Estimated by a model fitted to DFT

4H-SiC, Sb in place of one C atom beside a Mg_Si substitution by estimated HSE06 => binding energy (attraction positive) for Mg_Si(0) + Sb_C(+1) → Mg_Si–Sb_C(+1) 1.81 eV
InGaZnO4 (P2/m), nearest-neighbor pair of Ca substituting for Zn and a Be_Ga substitution, an ordered alloy by estimated HSE06 => binding energy of the neutral pair 0.28 eV
cuprite Cu2O, Ga on O's site next to N on O's site by ML-predicted HSE06 => charge-conserving binding energy for Ga_O(+1) + N_O(-1) → Ga_O–N_O(0) 1.02 eV
theta-Al2O3 (C2/m), Sr substituting for Al as a nearest neighbour of the O monovacancy by estimated HSE06 => complex binding energy for total charge +2 1.84 eV
diamond, F on C's site next to Si on C's site by surrogate HSE06 => pair binding energy (F_C(-1) + Si_C(0) → F_C–Si_C(-1)) 2.89 eV
polar orthorhombic HfO2, Na replacing a Hf atom paired with Sc at a Hf site by surrogate HSE06 => reaction energy gain for Na_Hf(0) + Sc_Hf(0) → Na_Hf–Sc_Hf(0) 0.85 eV
HfZrO4 (Pc), one H atom in an interstitial position adjacent to substitutional Cd on the Hf site, an ordered alloy by surrogate HSE06 => association energy for Cd_Hf(-2) + H_i(-1) → Cd_Hf–H_i(-3) 0.09 eV
diamond cubic Si (Fd-3m), nearest-neighbour configuration of Ag at a site normally held by Si and the Te-on-Si substitution by estimated HSE06 => binding energy of the complex formed via Ag_Si(-1) + Te_Si(+1) → Ag_Si–Te_Si(0) 2.06 eV
SiGe, ordered as zinc blende (the real alloy is random), 1NN complex of Ru on the Ge sublattice with the K interstitial by ML-predicted HSE06 => defect-pair binding energy for Ru_Ge(+2) + K_i(+1) → Ru_Ge–K_i(+3) -0.34 eV
alpha-quartz SiO2 (P3221), 1NN complex of Na substituting for Si with Zr occupying one Si site by ML-predicted HSE06 => association energy for Na_Si(0) + Zr_Si(0) → Na_Si–Zr_Si(0) 1.18 eV
wurtzite GaN (P63mc), complex of substitutional Ag on the Ga sublattice and a Ga_i interstitial by surrogate HSE06 => binding energy with pair and constituents neutral 6 eV
cubic GaAs, C at an As site paired with a Ta atom occupying a Ga site by estimated HSE06 => complex binding energy with E_F at the valence band's top 0.65 eV
bulk hexagonal BN, Ni-on-B substitution immediately neighbouring Al occupying one B site by ML-HSE06 => energy released by the reaction Al_B(0) + Ni_B(-1) → Al_B–Ni_B(-1) 0.27 eV
monoclinic ZrO2, Ti on Zr's site next to Ti on Zr's site by ML-HSE06 => pair binding energy at total charge +1 0.17 eV
Ge-I, bismuth in place of one germanium atom paired with a nickel atom at an interstitial site by ML-predicted HSE06 => defect-pair binding energy for Bi_Ge(+1) + Ni_i(0) → Bi_Ge–Ni_i(+1) -0.1 eV
β-Ga2O3, complex of a Nb atom occupying a Ga site and Sn at a Ga site by surrogate HSE06 => binding energy of the complex formed via Nb_Ga(+2) + Sn_Ga(+1) → Nb_Ga–Sn_Ga(+3) -0.66 eV
alpha-quartz GeO2, scandium at a germanium site beside a Ba_Ge substitution by estimated HSE06 => binding energy at E_F = mid-gap 0.65 eV
β-Si3N4, S_N substitution next to interstitial lithium by surrogate HSE06 => binding energy (positive if they attract) (between neutral defects) 2.32 eV
zircon (ZrSiO4), As_O-Ca_Si pair by ML-estimated HSE06 => binding energy of the neutral pair 3.89 eV
bixbyite In2O3, phosphorus substituting for oxygen next to a Zn_In substitution by ML-HSE06 => binding energy for all-neutral constituents 2.64 eV
rock-salt MgO, nearest-neighbor pair of a Sb atom occupying a Mg site and a Be_Mg substitution by ML-HSE06 => binding energy (positive if they attract) (between neutral defects) 0.75 eV
CaF2 (Fm-3m), 1NN complex of one Ta atom in place of a host Ca atom with interstitial O by ML-HSE06 => defect-pair binding energy for Ta_Ca(+2) + O_i(-1) → Ta_Ca–O_i(+1) 2.95 eV
rhombohedral LaAlO3 (R-3c), Re on La's site next to Sn on La's site by ML-predicted HSE06 => binding energy of the complex formed via Re_La(+1) + Sn_La(-1) → Re_La–Sn_La(0) 0.59 eV
anatase TiO2, Be on Ti's site next to a vacancy of O by surrogate HSE06 => binding energy, neutral complex from neutral partners 5.86 eV